# Values estimated by a neural network for possibly hypothetical materials (not calculations)

According to ML-r2SCAN+rVV10 with HSE06 band edges, the ML Bi$_2$Se$_3$/PtTe interface (remark: this method failed a lab check) has a Φ$_{Bn}$ of -0.49 eV.

At the ML-DFT (r2SCAN) level, ScS2O4 in P-1 shows a bulk modulus of 38.0 GPa.